AuIn2(111)/monolayer PtSe2 by ML-r²SCAN+rVV10 => unrelaxed separation energy per unit area 0.58 J m⁻²
Ru(11-20)/monolayer antimonene by ML-r²SCAN+rVV10 => unrelaxed separation energy per unit area 4.67 J m⁻²
PdTe2/monolayer ZrNCl by ML-r²SCAN+rVV10 => unrelaxed separation energy per unit area 0.20 J m⁻²
Pd(111)/monolayer Bi2Se3 by ML-r²SCAN+rVV10 => unrelaxed separation energy per unit area 1.56 J m⁻²
monolayer InSe on Ru(10-11) by ML-r²SCAN+rVV10 => unrelaxed separation energy per unit area 3.56 J m⁻²
Ag(100)/monolayer WSi2N4 by ML-r²SCAN+rVV10 => unrelaxed separation energy per unit area 0.43 J m⁻²
monolayer ZrNCl on TaSe2 by ML-r²SCAN+rVV10 => unrelaxed separation energy per unit area 0.23 J m⁻²
Pd(100)/monolayer SnSe by ML-r²SCAN+rVV10 => unrelaxed separation energy per unit area 2.52 J m⁻²